72.6TiO2·27.4La2O3 glass / ML-r2SCAN+rVV10 (remark: a learned potential made the glass) / Young's modulus 98 GPa
48.5SiO2·27.8ZrO2·20.6CaO·3.1Ta2O5 glass / ML-r2SCAN+rVV10 (remark: a learned potential made the glass) / Young's modulus 82 GPa
Mo65Ta4B18P13 glass / ML-r2SCAN meta-GGA (remark: a learned potential made the glass; the modulus is about 15% above a fully relaxed glass's) / Young's modulus 215 GPa
Sb26Se29S45 glass / ML-r2SCAN+rVV10 (remark: a learned potential made the glass) / Young's modulus 17.9 GPa
amorphous In57Hf43 oxide / ML-r2SCAN+rVV10 (remark: a learned potential made the glass) / Young's modulus 121 GPa
amorphous Co57Nb27Hf16 / ML-r2SCAN meta-GGA (remark: a learned potential made the glass; the modulus is about 15% above a fully relaxed glass's) / Young's modulus 132 GPa
47.7ZrO2·38.6TiO2·13.6La2O3 glass / ML-r2SCAN+rVV10 (remark: a learned potential made the glass) / Young's modulus 114 GPa
33.1Ta2O5·46.2BaO·20.8Ga2O3 glass / ML-r2SCAN+rVV10 (remark: a learned potential made the glass) / Young's modulus 66 GPa
Ga7Ge18Sb56S19 glass / ML-r2SCAN+rVV10 (remark: a learned potential made the glass) / Young's modulus 36.4 GPa
53.8ZnO·22.1Ga2O3·15.9In2O3·8.3SnO2 glass / ML-r2SCAN+rVV10 (remark: a learned potential made the glass) / Young's modulus 104 GPa
amorphous Sb27As30Te43 / ML-r2SCAN+rVV10 (remark: a learned potential made the glass) / Young's modulus 22.7 GPa
Si66C22H12 glass (density 1.996 g/cm³) / ML-r2SCAN+rVV10 (remark: a learned potential made the glass) / Young's modulus 90 GPa